Crystal; Space group; Functional; Result
Ba2Zn3In5; P-4m2; ML-r2SCAN; unscreened plasma energy of free electrons 4.60 eV
La2RhIr3P4; P-4m2; ML-r2SCAN; Young's modulus 204 GPa
K2Cr3Cl2F6; P2_1/c; ML-r2SCAN+U; mean sound speed 2.61 km/s
Sr2CoTiO6; P-31m; ML-r2SCAN+U; magnetic moment 0.001 μB/atom
BaGeB2Cl2O7; P1; ML-r2SCAN; estimated least direct gap 4.10 eV
Sc3TiGa12; P4/mmm; ML-r2SCAN; permittivity at 633 nm (ε2) 35.8
In0.125Ga0.875As0.875Sb0.125–In0.375Ga0.625As0.4375P0.5625 heterointerface, coherently strained to (110)-oriented Ge; -; ML-HSE06 + spin-orbit coupling; estimated second layer's gap 1.49 eV
Nb5Fe5Se2S3; P2/m; ML-r2SCAN; universal anisotropy index 1.30